{"compound": "cubic MgRh2O4(100) with a hexagonal Ho(10-10) overlayer", "method": "ML-r2SCAN+rVV10", "remark": "this method failed a lab check", "separation work [J m⁻²]": 6.8}
{"compound": "Hf15Zn8Ir3Pd4 intermetallic", "space_group": "P4/mmm", "system": "(1 1 0) slab", "method": "ML-r2SCAN+rVV10", "work function Φ [eV]": 4.2}
{"compound": "junction between β-(AlxGa1−x)2O3 (x = 0.625) and β-Al1.25In0.25Ga0.5O3, pseudomorphic on β-Ga2O3(001)", "method": "an ML model of a dielectric-dependent hybrid + SOC", "remark": "this method failed a lab check", "hole barrier from β-Al1.25Ga0.75O3 into β-Al1.25In0.25Ga0.5O3 [eV]": 0.0}
{"compound": "glassy Ti-Sb-S (26 at.% Sb and 16 at.% S, balance Ti)", "method": "ML-r2SCAN+rVV10", "remark": "a learned potential made the glass", "Young modulus [GPa]": 95}
{"compound": "lithium scandium plutonium selenide Li2ScPuSe4", "space_group": "P2/m", "system": "at T = 300 K", "method": "ML-r2SCAN", "isotope-pure lattice thermal conductivity (LTC) [W m-1 K-1]": 2.3}
{"compound": "Au3Ag on amorphous SiO2", "method": "ML-r2SCAN", "remark": "a learned potential made the glass", "work of separation with slabs frozen at the interface geometry [J m⁻²]": 0.2}
{"compound": "lanthanum titanium silicide LaTiSi3", "space_group": "P6_3/mmc", "method": "ML-r2SCAN", "plasma energy [eV]": 2.9}
{"compound": "monolayer PtTe2 on VS2", "method": "ML-r2SCAN+rVV10", "unrelaxed interfacial cleavage energy [J m⁻²]": 0.3}